In(101) on Sn-ended Zr2SnC(0001) (211 MAX structure)
functional: ML-r²SCAN+rVV10
remark: this method failed a lab check
W_sep: 1.48 J/m²

amorphous In50Au50 oxide
functional: ML-r²SCAN
remark: a learned potential made the glass
static dielectric constant ε0: 15.8